Estimates for ideal, clean interfaces

When the orthorhombic NdScO₃(001)/monoclinic Pb₂O₃(100) interface is calculated with estimated r2SCAN+rVV10, the ideal work of separation is 1.2 J m⁻². We ran estimated r2SCAN+rVV10 on the orthorhombic Cu₃Sn(001)/trigonal ZrTe₂(0001) interface and found that its ideal work of separation is 0.5 J m⁻². We ran estimated r2SCAN+rVV10 on Im-3m Na(100) on F-43m TiPtGe(100) (remark: this method failed a lab check: work of separation) and found that its ideal work of separation is 1.5 J m⁻². We ran estimated r2SCAN+rVV10 on the tetragonal Ga₂AsP(112) [zincblende (110)]/cubic GaP(100) interface and found that its ideal work of separation is 1.5 J m⁻². We ran estimated r2SCAN+rVV10 on the orthorhombic RuSb₂(010)/orthorhombic SiB₃(100) interface and found that its ideal work of separation is 2.7 J m⁻². We ran estimated r2SCAN+rVV10 on the cubic LuRh₂(110)/tetragonal Nb₃B₂(110) interface and found that its ideal work of separation is 4.8 J m⁻². We ran estimated r2SCAN+rVV10 on the cubic Al(111)/cubic Li₂AgSb(110) interface (remark: this method failed a lab check: work of separation) and found that its ideal work of separation is 1.1 J m⁻². When the cubic NiAl(110)/orthorhombic BaZnF₄(010) interface is calculated with estimated r2SCAN+rVV10 (remark: this method failed a lab check: work of separation), the ideal work of separation is 0.7 J m⁻². When P21/c ZnAs2(100) on Fm-3m LiF(100) is calculated with estimated r2SCAN+rVV10, the ideal work of separation is 0.2 J m⁻². We ran estimated r2SCAN+rVV10 on Pm-3m Po(100) on I-42d CuGaTe2(110) (remark: this method failed a lab check: work of separation) and found that its ideal work of separation is 0.4 J m⁻². We ran estimated r2SCAN+rVV10 on the cubic Rh₂P(110)/hexagonal TiB₂(0001) interface and found that its ideal work of separation is 5.3 J m⁻². When W(110) bonded to N-terminated Ta₂N(1̄21̄1) is calculated with estimated r2SCAN+rVV10 (remark: this method has passed no lab check, and failed one on pairs that react), the ideal work of separation is 4.6 J m⁻².